Learned estimates of DFT results for known or invented materials:

Within ML-r²SCAN on a learned potential's paths, V_B migration in LuCo4B4 [P42/nmc, tetragonal] (path: the easiest) is found to have a diffusion energy barrier of 1.88 eV. Within ML-r²SCAN on a learned potential's paths, V_Zn migration in HfZn3SiGeO9 [P21/m, monoclinic] (ion charge: 2, path: the easiest) is found to have a diffusion energy barrier of 0.98 eV. Mg_i migration in MgO (ion charge: 2, path: the easiest) was studied in ML-r²SCAN on a learned potential's paths, where its diffusion energy barrier equals 0.87 eV. Ca_i migration in CaLaY2Ru [P4/mmm, tetragonal] (path: the easiest) was studied in ML-r²SCAN on a learned potential's paths, where its diffusion energy barrier equals 0.30 eV. Within ML-r²SCAN+U on a learned potential's paths, V_Ni migration in Ni3Al9O20 [P61, hexagonal] (ion charge: 2, path: the easiest) is found to have a diffusion energy barrier of 2.48 eV. Within ML-HSE06 on a learned potential's paths, V_Gd migration in GdYO3 [Pnma, orthorhombic] (ion charge: 3, path: the easiest) is found to have a diffusion energy barrier of 3.16 eV. V_Al migration in BaTaAl3GeO10 [P1, triclinic] (ion charge: 3, path: the easiest) was studied in ML-HSE06 on a learned potential's paths, where its diffusion energy barrier equals 1.82 eV. Within ML-HSE06 on a learned potential's paths, S_i migration in CsAlSeS [Cc, monoclinic] (path: the easiest) is found to have a diffusion energy barrier of 0.44 eV. Within ML-r²SCAN on a learned potential's paths, B_i migration in CaEr4MgTi4B8 [R3m, rhombohedral] (path: the easiest) is found to have a diffusion energy barrier of 1.00 eV. Within ML-HSE06 on a learned potential's paths, F_i migration in Ba2Mn2OSe2F2 [I4/mmm, tetragonal] (ion charge: -1, path: the easiest) is found to have a diffusion energy barrier of 0.29 eV. Within ML-r²SCAN on a learned potential's paths, Sn migration by the interstitial mechanism in Zn2Sn [P-3m1] (path: the easiest) is found to have a diffusion energy barrier of 0.11 eV. Within ML-HSE06 on a learned potential's paths, V_Ba migration in ordered Ba0.875Sr0.125PbO3 [I4mm, tetragonal] (ion charge: 2, path: the easiest) is found to have a diffusion energy barrier of 2.72 eV. Ba_i migration in BaNb2O6 [P-31m, trigonal] (ion charge: 2, path: the easiest) was studied in ML-HSE06 on a learned potential's paths, where its diffusion energy barrier equals 0.92 eV. Within ML-HSE06 on a learned potential's paths, Tl migration by the interstitial mechanism in TlZn5Cl11 [C2/m] (charge: 1, path: the easiest) is found to have a diffusion energy barrier of 0.55 eV. F_i migration in Na2Th2GaSe5F3 [P21/m, monoclinic] (ion charge: -1, path: the easiest) was studied in ML-HSE06 on a learned potential's paths, where its diffusion energy barrier equals 0.52 eV. Within ML-r²SCAN on a learned potential's paths, V_O migration in SnO2 [P42/mnm, tetragonal] (ion charge: -2, path: the easiest) is found to have a diffusion energy barrier of 1.41 eV. V_Fe migration in CaFe6Pd6Pt2Au3 [Cmcm, orthorhombic] (path: the easiest) was studied in ML-r²SCAN on a learned potential's paths, where its diffusion energy barrier equals 1.03 eV. V_F migration in Ba3La(CN2)2F5 [Cm, monoclinic] (ion charge: -1, path: the easiest) was studied in ML-HSE06 on a learned potential's paths, where its diffusion energy barrier equals 0.60 eV. Within ML-HSE06 on a learned potential's paths, V_Cu migration in Sr2CuS3 [Pnma, orthorhombic] (ion charge: 2, path: the easiest) is found to have a diffusion energy barrier of 1.08 eV. V_Ga migration in Ba3Ir2Ga [P21/c, monoclinic] (path: the easiest) was studied in ML-r²SCAN+rVV10 on a learned potential's paths, where its diffusion energy barrier equals 1.84 eV. V_Y migration in La2Y2Ge5Pt4Rh [P-6m2, hexagonal] (path: the easiest) was studied in ML-r²SCAN on a learned potential's paths, where its diffusion energy barrier equals 2.94 eV. V_Sr migration in SrWO4 [I41/a, tetragonal] (ion charge: 2, path: the easiest) was studied in ML-HSE06 on a learned potential's paths, where its diffusion energy barrier equals 1.76 eV. Within ML-r²SCAN on a learned potential's paths, V_O migration in ScGaO3 [Pnma, orthorhombic] (ion charge: -2, path: the easiest) is found to have a diffusion energy barrier of 0.63 eV. Within ML-r²SCAN on a learned potential's paths, Y migration by the interstitial mechanism in Ba9YPo3BiO21 [P1] (charge: 2, path: the easiest) is found to have a diffusion energy barrier of 1.27 eV. V_Nb migration in ScNb5C6 [P-3m1, trigonal] (path: the easiest) was studied in ML-r²SCAN on a learned potential's paths, where its diffusion energy barrier equals 3.80 eV. Ag_i migration in LaMgAg [Pnma, orthorhombic] (path: the easiest) was studied in ML-r²SCAN on a learned potential's paths, where its diffusion energy barrier equals 0.34 eV. V_Ag migration in RbNaAgBi [P21/m, monoclinic] (ion charge: 2, path: the easiest) was studied in ML-HSE06 on a learned potential's paths, where its diffusion energy barrier equals 0.78 eV. V_Pd migration in Pd [P63/mmc, hexagonal] (path: the easiest) was studied in ML-r²SCAN on a learned potential's paths, where its diffusion energy barrier equals 0.87 eV. Within ML-r²SCAN on a learned potential's paths, V_O migration in Ga2O3 [P42/m, tetragonal] (ion charge: -2, path: the easiest) is found to have a diffusion energy barrier of 1.18 eV. Te migration by the interstitial mechanism in Mg3HgTe4 [P-43m] (path: the easiest) was studied in ML-r²SCAN+rVV10 on a learned potential's paths, where its diffusion energy barrier equals 0.33 eV. Within ML-r²SCAN+rVV10 on a learned potential's paths, Se_i migration in Li3LaSe3 [R-3, rhombohedral] (path: the easiest) is found to have a diffusion energy barrier of 0.53 eV. Within ML-HSE06 on a learned potential's paths, V_Br migration in Nd3Si2O8Br [C2/c, monoclinic] (ion charge: -1, path: the easiest) is found to have a diffusion energy barrier of 1.21 eV.